At the ML-r2SCAN+rVV10 level, the W(110)/rock salt-structured KBr(001) interface (remark: this method failed a lab check) shows an interface separation energy of 0.45 J m⁻².
At the ML-r2SCAN+rVV10 level, V(110) on Ti-ended Ti2AlN(0001) (211 MAX structure) (remark: this method failed a lab check) shows an interface separation energy of 5.01 J m⁻².
At the ML-r2SCAN+rVV10 level, Pd(111) on Y2Si2O7(110) (thortveitite structure) (remark: this method failed a lab check) shows an interface separation energy of 1.10 J m⁻².
At the ML-r2SCAN+rVV10 level, the Ag(001)/orthorhombic perovskite-structured NaTaO₃(120) interface (remark: this method failed a lab check) shows an interface separation energy of 0.49 J m⁻².
At the ML-r2SCAN+rVV10 level, Cu(001) on Ni2Si(101) (Co2Si structure) (remark: this method failed a lab check) shows an interface separation energy of 3.49 J m⁻².
At the ML-r2SCAN+rVV10 level, CuZn(110) on Nb2C(0001) (anti-CdI2 structure) (remark: this method failed a lab check) shows an interface separation energy of 4.04 J m⁻².
At the ML-r2SCAN+rVV10 level, the Au(111)/anti-CdI2-structured Ta₂C(0001) interface (remark: this method failed a lab check) shows an interface separation energy of 4.21 J m⁻².
According to ML-r2SCAN+rVV10, the Ga(010)/wurtzite-structured BeO(101̄0) interface (remark: this method failed a lab check) has an interface separation energy of 0.38 J m⁻².
According to ML-r2SCAN+rVV10, Pd(111) on ZnTiO3(10−14) (ilmenite structure) (remark: this method failed a lab check) has an interface separation energy of 1.24 J m⁻².
At the ML-r2SCAN+rVV10 level, the Pb(001)/orthorhombic perovskite-structured CaZrO₃(001) interface (remark: this method failed a lab check) shows an interface separation energy of 0.50 J m⁻².
At the ML-r2SCAN+rVV10 level, the TiN(001)/CuAl2-structured Ta₂Si(112) interface (remark: this method failed a lab check) shows an interface separation energy of 2.49 J m⁻².
At the ML-r2SCAN+rVV10 level, the W(110)/antifluorite-structured Na₂O(111) interface (remark: this method failed a lab check) shows an interface separation energy of 0.61 J m⁻².
At the ML-r2SCAN+rVV10 level, the Al₃Sc(111)/Ti-terminated tetragonal perovskite-structured PbTiO₃(100) interface (remark: this method failed a lab check) shows an interface separation energy of 1.48 J m⁻².
At the ML-r2SCAN+rVV10 level, the Mg(0001)/wolframite-structured InTaO₄(1̄11) interface (remark: this method failed a lab check) shows an interface separation energy of 1.49 J m⁻².
At the ML-r2SCAN+rVV10 level, the Mg(0001)/B-terminated aluminium diboride-structured HfB₂(0001) interface (remark: this method failed a lab check) shows an interface separation energy of 3.74 J m⁻².
According to ML-r2SCAN+rVV10, the Zn(0001)/Al-terminated 211 MAX-structured V₂AlC(0001) interface (remark: this method failed a lab check) has an interface separation energy of 1.70 J m⁻².
At the ML-r2SCAN+rVV10 level, the CuAu(101)/rutile-structured SnO₂(101) interface (remark: this method failed a lab check) shows an interface separation energy of 1.44 J m⁻².
According to ML-r2SCAN+rVV10, the Sb(0001)/niobium monoxide-structured NbO(110) interface (remark: this method failed a lab check) has an interface separation energy of 1.79 J m⁻².
At the ML-r2SCAN+rVV10 level, the CuPd(110)/Ti-terminated 211 MAX-structured Ti₂AlC(0001) interface (remark: this method failed a lab check) shows an interface separation energy of 4.95 J m⁻².
According to ML-r2SCAN+rVV10, Co(0001) on ZrSi(210) (FeB structure) (remark: this method failed a lab check) has an interface separation energy of 3.51 J m⁻².
According to ML-r2SCAN+rVV10, Mg(0001) on TiO2-ended BaTiO3(001) (cubic perovskite structure) (remark: this method failed a lab check) has an interface separation energy of 1.51 J m⁻².
At the ML-r2SCAN+rVV10 level, the Bi(0001)/Ti-terminated Mn5Si3-structured Ti₅Si₃(0001) interface (remark: this method failed a lab check) shows an interface separation energy of 1.72 J m⁻².
According to ML-r2SCAN+rVV10, the Pt(111)/δ-MoN-structured MoN(101̄1) interface (remark: this method failed a lab check) has an interface separation energy of 3.76 J m⁻².
At the ML-r2SCAN+rVV10 level, CuPd(110) on HfC(001) (rock salt structure) (remark: this method failed a lab check) shows an interface separation energy of 2.85 J m⁻².
According to ML-r2SCAN+rVV10, the Re(0001)/B-terminated aluminium diboride-structured MgB₂(0001) interface (remark: this method failed a lab check) has an interface separation energy of 5.84 J m⁻².
According to ML-r2SCAN+rVV10, the Sr(001)/Hf-terminated orthorhombic perovskite-structured SrHfO₃(010) interface (remark: this method failed a lab check) has an interface separation energy of 1.44 J m⁻².
At the ML-r2SCAN+rVV10 level, Na(110) on HfSiO4(100) (zircon structure) (remark: this method failed a lab check) shows an interface separation energy of 0.67 J m⁻².
According to ML-r2SCAN+rVV10, the Os(0001)/SiO₂(001) (α-cristobalite type) interface (remark: this method failed a lab check) has an interface separation energy of 2.26 J m⁻².
According to ML-r2SCAN+rVV10, the Cr(110)/Ga₂O₃(100) (β-gallia type) interface (remark: this method failed a lab check) has an interface separation energy of 1.44 J m⁻².
At the ML-r2SCAN+rVV10 level, CuAu(101) on O-ended PtCoO2(01−11) (delafossite structure) (remark: this method failed a lab check) shows an interface separation energy of 1.92 J m⁻².
At the ML-r2SCAN+rVV10 level, Tl(0001) on RuO2(110) (rutile structure) (remark: this method failed a lab check) shows an interface separation energy of 1.50 J m⁻².
According to ML-r2SCAN+rVV10, In(101) on KMgF3(110) (cubic perovskite structure) (remark: this method failed a lab check) has an interface separation energy of 0.35 J m⁻².